These calculated values have been blurred a little, so none is exact.

The approximate HSE06 hybrid DFT number for the top of the highest hop in which the guest moves of diffusion of the C(O)-v(O) complex in polar orthorhombic hafnia (Pca21, q=-2) is about 3.28 eV.
In this work, the transition level above valence band (-1/-2) for Be on Al's site next to Be on Al's site in zinc-blende AlAs (F-43m) at the approximate HSE06 hybrid DFT level is about 0.13 eV.
Checked the approximate r2SCAN meta-GGA segregation energy (from the interior of Ge) for Tl in place of Ge or Si at the interface of Ge on Si(111) (1.95×10¹⁴ per cm²) and got about 0.07 eV.
Property: valence offset (film less substrate); system: a cubic MnSe (100)/tetragonal BaSrTi2O6 (110) [perovskite (100)] heterostructure; approximate r²SCAN+rVV10 with HSE06 band edges value: about 3.00 eV.
For Mg on In's site next to a vacancy of O in bixbyite In2O3 (Ia-3), the binding energy (positive if they attract) (between neutral defects) expected from approximate HSE06 hybrid DFT is about 2.55 eV.
The approximate HSE06 hybrid DFT data give the binding energy (positive if they attract) (between neutral defects) for Ca on Al's site next to interstitial H in wurtzite AlN (P63mc) as about 4.7 eV.
